Surrogate-model predictions

According to ML-r2SCAN+rVV10, cubic Ca(100) deposited on cubic Pd3Sn(110) has an ideal work of separation (W_sep) of 3.09 J m-2.
According to ML-r2SCAN+rVV10, W(110)/Ti-ended CaTiO3(010) (remark: this method failed a lab check: a work of adhesion's change between two substrates) has a separation work of 2.67 J m-2.
At the ML-r2SCAN+rVV10 level, cubic Laves phase NdMg2(111) deposited on cubic LaSn3(111) shows an ideal work of separation (W_sep) of 1.82 J m-2.
At the ML-r2SCAN+rVV10 level, cubic ZnSe2(100) deposited on chalcopyrite CuInTe2(001) shows an ideal work of separation (W_sep) of 0.94 J m-2.